Estimates, from a fitted model

Columns: ML-estimated resistivity [μΩ·cm]; ML-estimated polycrystalline shear modulus [GPa]; ML-estimated mean atomic volume [Å³/atom]; ML-estimated melting point [K]; ML-estimated bulk modulus [GPa]
HfZrTaCoC4 is 81 153 11.2 2600 260
LiOs₂O₆ is 198 76 10.9 1400 170
Co2Tm4Ge4In is 141 56 19.1 1600 100
Nb₃Ni₄Bi₄ is 116 41.0 19.6 1200 100
HoNiSi₁.₉₅Ge₀.₀₅ is 32.3 69 16.1 1700 130
Ti₁.₂₇Pt₀.₇₃ is 177 60 15.9 1900 190
Yb₂Cu₂Bi is 44.1 26.4 22 1200 59
Ni₄Cu is 5.5 76 11.0 1500 170
Ta₀.₀₈Mo₀.₉₂ is 7.3 129 15.7 2800 260
Ir3P is 45.4 121 13.7 1900 310
La₄Ni₃ is 166 11.9 25 920 44
NdAs₂Pd₂ is 43.5 39.5 18.4 1600 100
Ba3Rh4Bi13 is 159 20.3 29 980 51
Fe3NiP is 123 58 11.6 1300 160
Ni₀.₉In₀.₁ is 14.4 71 11.8 1500 170
La₀.₃Lu₀.₇As is 113 52 25 2400 90
TbZnN is 40.9 72 15.5 1800 110
LiGe₆ is 48.4 39.1 20 720 63
Co1.15Ir0.1Ge is 115 83 12.8 1300 180
MgNi₁₀P₆ is 90 60 12.0 1400 180
PtPr0.95Gd0.05O2 is 70 51 14.9 2000 150
Y₂Si₂Ni is 81 66 19.0 1800 100
Ca3In4Ge4 is 67 25.7 24 990 51
Ce₃AlC₀.₆₅₃₈Zr₀.₂₈₀₂N₀.₀₂₅ is 178 28.4 26 1300 51